Machine-learning estimates (not calculations)

ML-r2SCAN+rVV10 shifted to the HSE06 gap run on C12H10CdCl2N6S2 (P2/c) finished: optical absorption coefficient for vertical transitions at a wavelength of 589 nm = 0 per μm
ML-r2SCAN meta-GGA run on Eu3Hf4Pt3Au3 (R3m, #160) finished: formation energy per atom including spin-orbit coupling = -0.9 eV/atom
ML-r2SCAN+rVV10 run on Al3RhTe8 (C2/m) finished: L* (CIELAB colour) = 70
ML-r2SCAN+rVV10 run on Im-3m Na(110) on P-31m Ta2N(0001) finished: work function difference (Na minus Ta2N) = -2.0 eV
ML-r2SCAN meta-GGA run on TaMn4AlGaMo (P4mm, #99) finished: net spin moment = 0.37 μB per atom
ML-r2SCAN meta-GGA run on Ti5Ga3 (P6_3/mcm, #193) finished: vibrational Helmholtz energy A_vib at 100 K = 34 meV atom⁻¹
ML-r2SCAN+rVV10 shifted to the HSE06 gap run on Ge4H2OS4 (P2_1/c, #14) finished: estimated blueshift of the absorption onset from the bandgap = 0.17 eV
ML-r2SCAN+U+rVV10 run on Hf2VO5 (I4/m, #87) finished: energy of the lowest non-ferromagnetic order relative to the ferromagnetic state = -15 meV per magnetic atom